Estimates, from a fitted model

compound | ML-estimated formation enthalpy [eV/at.]
Na3GaF6 | -3.1
Pd2Au | -0.05
CaCeO3 | -3.6
K5Yb3F14 | -3.7
MoI6 | -0.17
Zr6Ge5 | -1.0
Cs11Tl6I29 | -1.1
Ge2SN2 | -0.29
Bi2TlS3Cl | -0.53
Lu6WO12 | -3.6
GeRu2O6 | -1.3
CsAuBr4 | -0.9
YSb0.94As0.06 | -1.3
CuAgO (Fm-3m) | -0.40
Mo2P3 (P63/mmc) | -0.61
Hg3In2S6 | -0.44
P3Pt7 | -0.42
Mg4Rh6Se13 | -0.75
AsNO | -0.47
Ti2Al | -0.31
Ti3Ag8O10 | -1.5
Co4W5 (C2/m) | -0.03
GaCl | -0.9
LiNiS2 (R-3m) | -0.8
Ce3Te2O9 | -2.7
LiCuO2 | -1.3
RhC2 | 0.32
RbAgI2 | -1.0
MgH2Br2O | -1.5
Tb0.75Gd0.25S1.01O0.015 | -2.3
AgBrHgSe | -0.37
Sr4Mg6Zr3F32 | -4.0